Machine-learning estimates, not calculations

formula & theory & remark & work of separation [J m-2] \\
\hline
P4/mbm Mo3B2(110) on P4/nmm TaMoN(001) & ML-r²SCAN+rVV10 & - & 3.17 \\
cubic HfB$_{12}$ (100)/rhombohedral NaTlO$_{2}$ (10-14) & ML-r²SCAN+rVV10 & this method failed a lab check: work of separation & 1.47 \\
orthorhombic BaH$_{2}$ (001)/trigonal La$_{2}$O$_{3}$ (0001) & ML-r²SCAN+rVV10 & - & 0.84 \\
α-Ti$_{3}$AlC$_{2}$ (0001)/hexagonal Dy (0001) & ML-r²SCAN+rVV10 & - & 3 \\